CsNO2 (Cm), neutral O vacancy, O-rich | ML-r2SCAN meta-GGA | defect formation energy 2.15 eV
BiIn₃(BO₃)₄ (R-3c, No. 167), In_Bi | ML-DD-RSH-CAM (remark: further charges may be stable) | transition level above valence band (+1/0) 1.32 eV
LiGeSeS (P-1, No. 2), Ge_Se, optimal growth conditions for forming the defect | ML-r2SCAN with HSE06 band edges (remark: further charges may be stable) | formation energy with Fermi level in mid gap 1.55 eV
GeSb₂Te₄(0001) on top of VRh₃(110) | ML-r2SCAN+rVV10 (remark: this method failed a lab check) | work of separation 2.69 J/m²
YIrGa₅ (P4/mmm, No. 123) | ML-r2SCAN meta-GGA | phonon-limited resistivity at 300 K 17.3 μΩ cm
LuW₆Ta₇O₂₂(10-17) slab (R-3, No. 148) | ML-r2SCAN meta-GGA | surface energy 1.40 J/m2
KCrF₄ (P2₁/c, No. 14) | ML-r2SCAN+U | shear modulus 24.8 GPa
PbSeCl (C2/m, No. 12) | ML-r2SCAN+rVV10 | hole mass 0.65 m_e
Ru(0001) on OsB2(110) (ruthenium diboride structure) | ML-r2SCAN+rVV10 (remark: this method failed a lab check) | work of separation 4.77 J/m²
FrInP₂O₇ (C2, No. 5) | ML-r2SCAN+rVV10 | mean electron mass 0.46 m_e
HgNbF₆ (C2/m, No. 12) | ML-r2SCAN meta-GGA (remark: without LO-TO splitting) | top optical phonon 670 cm-1
Li₂NHS₂O₆ (C2/c, No. 15) | ML-HSE06 hybrid DFT | electronic permittivity 2.28